Machine-learning estimates for possibly hypothetical materials.

Q: What does ML-r²SCAN+rVV10 with HSE06 band edges give for the monolayer PdSe2/Ta2Se interface (remark: this method failed a lab check)?
A: The electron barrier height is 0.60 eV.